Crystal; Symmetry; Method; Result
Sr3Pt4Zn2; C2/m, No. 12; ML-r²SCAN; elastic constant (C12) 59 GPa
InAl26P27; F-43m, No. 216; ML-r²SCAN; predicted least direct gap slope with log volume 1.60 eV